1. zinc gallium titanium oxide (ZnGa2TiO6) (R3): ML-r2SCAN m_h 2.6 mₑ
2. ZnB12H12 (C2/c): ML-r2SCAN m_h 4 mₑ
3. calcium manganese tungsten oxide (Ca2MnWO6) (R-3): ML-r2SCAN+U m_h 5 mₑ
4. C4H12N2O10S2V2 (P21/c): ML-r2SCAN+rVV10 m_h 7 mₑ
5. KNaTlBiCl6 (P212121): ML-r2SCAN+rVV10 m_h 2.3 mₑ
6. Cs5YTi3GeS18 (P21/m): ML-r2SCAN+rVV10 m_h 2.9 mₑ
7. Cd6Te5O (C2/m): ML-r2SCAN+rVV10 m_h 0.5 mₑ
8. Sr4La2InAg3S10 (P-1): ML-r2SCAN+rVV10 m_h 1.2 mₑ
9. LiYAg2Sb2S6 (P3m1): ML-r2SCAN, averaged at 300 K, over all directions mean hole effective mass m_h* 0.8 mₑ
10. potassium strontium lanthanum chloride (KSrLaCl6) (P-31c): ML-r2SCAN+rVV10 m_h 9 mₑ
11. Ba5Ga4Te4Se7 (Imm2): ML-r2SCAN+rVV10 m_h 0.9 mₑ
12. K2Na2In2Si8O21 (P21/c): ML-r2SCAN m_h 13 mₑ